amorphous Si57Al32N11 oxynitride with 20% N
functional: ML-r2SCAN+rVV10
remark: a learned potential made the glass
energy of formation: -2.49 eV per atom

Ba₂Sr₂CaTi₅O₁₅ (Pm, No. 6), (20-1) facet
functional: ML-r2SCAN
specific surface energy: 1.16 J/m²

NaPdIO₆ (P312, No. 149), (0001) facet
functional: ML-r2SCAN
ionization energy: 6.01 eV

glassy Co–W–B–P (51 at.% Co, 6 at.% W, 35 at.% B and 8 at.% P)
functional: ML-r2SCAN
remark: a learned potential made the glass
volumetric mass density: 8.52 g/cm3

AgCd₃YTe₅ (C222₁, No. 20)
functional: ML-r2SCAN+rVV10
rigidity modulus: 13.4 GPa

Ba₂SnO₂S₂ (I4/mmm, No. 139)
functional: ML-r2SCAN
effective hole mass: 1.05 m_0

Ta₅C₈ (P6₃/mmc, No. 194)
functional: ML-r2SCAN
remark: without LO-TO splitting
top zone-centre optical mode: 1038 cm⁻¹

SnFe₂Te₃ in bilayer form
functional: ML-r2SCAN+rVV10
remark: this method failed a lab check
work of adhesion (W_ad): 0.352 J/m²

barium selenate (Cmcm, No. 63), (001) facet, from the bulk band edges
functional: ML-r2SCAN+U
ionization energy: 7.05 eV

glassy Mg-La-O-N (cation ratio Mg:La = 65:35, N/(N+O) = 0.4)
functional: an ML model of a learned potential
volumetric mass density: 4.46 g/cm3

Ta₆C₃P (R3, No. 146), (11-23) facet
functional: ML-r2SCAN
specific surface energy: 2.46 J/m²

P4/mmm SrNb₄O₆(001)/I4/mmm XeF₂(101)
functional: ML-r2SCAN+rVV10
remark: this method failed a lab check
ideal work of separation (W_sep): 2.62 J/m²

SrZr₀.₂₅Hf₀.₇₅O₃/AgTa₀.₂₅Nb₀.₇₅O₃ interface, (001) orientation, at the in-plane lattice constant of Y₀.₅Bi₀.₅Ga₀.₂₅Lu₀.₇₅O₃
functional: an ML model of a dielectric-dependent hybrid with spin–orbit coupling
remark: this method failed a lab check
conduction-band offset (AgTa₀.₂₅Nb₀.₇₅O₃ minus SrZr₀.₂₅Hf₀.₇₅O₃): -2.69 eV

Ca₃In₂Br₈ (C2/m, No. 12)
functional: ML-r2SCAN+rVV10
ΔE_f: -1.80 eV per atom

Al₀.₉₃₇₅Ga₀.₀₆₂₅As₀.₆₂₅P₀.₃₇₅/AlAs₀.₁₈₇₅P₀.₈₁₂₅ interface, (001) orientation, at the in-plane lattice constant of GaAs
functional: ML-HSE06 with spin–orbit coupling
remark: this method failed a lab check
valence-band offset (Al₀.₉₃₇₅Ga₀.₀₆₂₅As₀.₆₂₅P₀.₃₇₅ minus AlAs₀.₁₈₇₅P₀.₈₁₂₅): 0.18 eV

F-43m GaSb(110)/F-43m GaAs(111)A heterojunction, fit 3
functional: ML-r2SCAN+rVV10 with HSE06 band edges
valence-band offset (GaSb minus GaAs): 0.40 eV

C₂₀Mg₁₄O₂ (P-1, No. 2), vacancy on the Mg sublattice
functional: ML-HSE06
remark: further charges may be stable
(+/0) donor level above the valence band: 0.28 eV

single-layer Sb₂Te₃ supported on Ti(11-20)
functional: ML-r2SCAN+rVV10
unrelaxed work of adhesion: 5.21 J/m²

amorphous Ti72Co28 oxide
functional: ML-r2SCAN+rVV10
remark: a learned potential made the glass
volumetric mass density: 4.26 g/cm3

Ag₂MgSiSe₄ (Pc, No. 7)
functional: ML-HSE06
ΔE_f: -0.67 eV per atom

Co(0001)/corundum-structured Ga₂O₃(11−20)
functional: ML-r2SCAN+rVV10 with HSE06 band edges
Φ_Bn: 0.89 eV

Imm2 Cu2SnTe3(010) on P42/nmc ZrO2(101), fit 2
functional: ML-r2SCAN+rVV10 with HSE06 band edges
remark: this method failed a lab check
Φ_Bn: 1.78 eV

ZrC/diamond(100) Schottky junction
functional: ML-r2SCAN
γ_int: 4.44 J/m²

Ca₃SbP (P2₁/c, No. 14)
functional: ML-r2SCAN+rVV10
ΔE_f: -1.25 eV per atom

CeSn₂ (P6₂22, No. 180), (22-43) facet
functional: ML-r2SCAN
work function Φ: 3.56 eV

PdH₂S₄O₁₄ (P2₁/c, No. 14)
functional: ML-r2SCAN+rVV10 and HSE06
low-frequency dielectric constant: 4.72

monolayer GaS on Sn(100)
functional: ML-r2SCAN+rVV10 with HSE06 band edges
remark: this method failed a lab check
Φ_Bn: 0.67 eV

Ca₅Ge₃/4H-SiC(000-1) Schottky junction
functional: ML-r2SCAN with HSE06 band edges
remark: this method failed a lab check
Φ_Bn: 2.51 eV

ZnCa₂WO₆ (R3, No. 146)
functional: ML-r2SCAN+U
remark: without LO-TO splitting
top zone-centre optical mode: 831 cm⁻¹

F in Al at 450 K
functional: ML-r2SCAN
grain-boundary segregation free energy ΔG_seg: -0.78 eV

ScB₁₂/N-terminated diamond(100) Schottky junction
functional: ML-r2SCAN with HSE06 band edges
remark: this method failed a lab check
Φ_Bn: 3.18 eV

HfAg2 (Fd-3m)
functional: ML-r2SCAN
intraband plasma frequency: 4.18 eV